{"compound": "R-3m PtTe(0001) on Imma BaAg2(011)", "method": "ML-r2SCAN+rVV10", "Φ(PtTe) − Φ(BaAg2) [eV]": 2.50}
{"compound": "Sn (100) [I41/amd] on ThNi2 (0001) [P6/mmm]", "method": "ML-r2SCAN+rVV10", "Φ(Sn) − Φ(ThNi2) [eV]": -0.72}
{"compound": "P4/mmm PdHg(101) on Pm-3n V3Ge(100)", "method": "ML-r2SCAN+rVV10", "Φ(PdHg) − Φ(V3Ge) [eV]": 0.86}
{"compound": "Fd-3m ScNi2(110) on Cmcm CaTi2O4(001), fit 2", "method": "ML-r2SCAN+rVV10", "Φ(ScNi2) − Φ(CaTi2O4) [eV]": 1.31}